However they are worded, all statements below give machine-learned estimates of the named method's results, not calculations or measurements. Some random noise has been added.

At the estimated DFT-HSE06 level, the total neutral-cluster binding energy for a cluster of two B and one N substituted next to a vacancy in diamond cubic Si (Fd-3m, cubic) is 3.5 eV.
This section concerns the AgMg (110)/baddeleyite-type ZrO2 (111) interface with 7.4 atoms of carbon per square nanometre (remark: this method failed a lab check: a work of adhesion's change between two substrates), whose impurity-modified work of separation in estimated r²SCAN+rVV10 is 0.9 J m-2.
If you need the interface segregation energy for iron at an interstitial site placed at the La-on-Si (110) interface (remark: an idealized interface), estimated DFT-r2SCAN gives -2.3 eV.
For a B-on-Si substitution paired with a Ni-on-Si substitution (BSi–NiSi) in zinc blende GeSi (long-range-ordered alloy), the estimated DFT-HSE06 complex binding energy (neutral pair from neutral constituents, > 0 is attractive) is 0.1 eV.
Density functional theory with estimated r²SCAN+rVV10 puts the work of separation (relaxed separated slabs minus the joined interface, per unit area, with the impurity on its preferred side) for Au (001) in contact with W2B (101) across an interface containing 1.0e15 atoms/cm² of hydrogen (remark: this method has passed no lab check, and failed one on pairs that react) at 2.00 J m-2.
Our estimated r²SCAN+rVV10 estimate of the relaxed adhesion energy (work per area to split the interface, minimized over which surface keeps the impurity) for a film of Al3Sc (111) on MgF2 (110) with 13.5 atoms/nm² of carbon at the interface (remark: this method failed a lab check: a work of adhesion's change between two substrates) is 0.9 J m-2.
Going by estimated DFT-r2SCAN, the relaxed work of separation for the Ru (0001)/Al2SiO5 (001) junction incorporating a sheet density of 1.1e15 fluorine atoms per cm² (remark: not checked against measurements) should be 0.6 J m-2.
Within the estimated r²SCAN+rVV10 approximation, the film-substrate work of separation (including relaxation, with the impurity remaining on the surface where it is more stable) for Cd (0001) on CoSi (110) with 3.7 zirconium atoms per square nanometre where the two meet (remark: this method has passed no lab check, and failed one on pairs that react) takes the value 1.6 J m-2.
Method: estimated DFT-r2SCAN; property: solute segregation energy (energy with the dopant at its preferred interface site less that with it in the semiconductor); structure: silver at an interstitial site at the interface of Si (111) with an overlayer of Y3Ge5 (remark: an idealized interface); value: -0.4 eV.
For Au on Ge's site next to B on Ge's site in zinc-blende SiGe (F-43m, an ordered alloy), the estimated DFT-HSE06 pairing energy for neutral pair from neutral constituents (> 0 is attractive) is about 0.5 eV.
Question: For Ge on Ga's site next to Na on Ga's site in zinc-blende GaAs (F-43m), what is the association energy (energy released on pairing) for neutral pair from neutral constituents in estimated DFT-HSE06? Answer: 1.4 eV.
We report the estimated r²SCAN+rVV10 interfacial work of separation (both surfaces relaxed, impurity retained by the one that binds it more strongly) for Ir (111) bonded to Al-terminated Ti3AlC2 (0001) with nitrogen impurities at 1.1e15 cm⁻² in between (remark: this method has passed no lab check, and failed one on pairs that react) as 4.2 J m-2.
For the binding energy (neutral defects, energy released on pairing) of a scandium–gold defect pair (Sc_Y–Au_i) in C-type yttria, estimated DFT-HSE06 yields 1.1 eV.
The relaxed separation energy per unit area obtained with estimated r²SCAN+rVV10 for the Pt (001)/C54-type TiSi2 (001) interface after the addition of 1.7e14 chlorine atoms per square centimetre (remark: this method has passed no lab check, and failed one on pairs that react) is 3.8 J m-2.
In estimated DFT-r2SCAN, the segregation energy per dopant atom associated with one tellurium atom in place of a host Si atom at the buried interface of HfRh (relaxed from COD 1522742)-covered Si (111) (remark: an idealized interface) is about -2.03 eV.
For a nearest-neighbor Pd(Si)–F(i) pair in zincblende SiGe (#216, modeled as an ordered alloy), the association energy (neutral defects, isolated defects minus complex) expected from estimated DFT-HSE06 is about 1.00 eV.
